Learned estimates of DFT results for known or invented materials (not calculations).

formula	space group	method	estimated band gap [eV]
Ge1 Mn1 Te4	P2/m	ML-HSE	0.00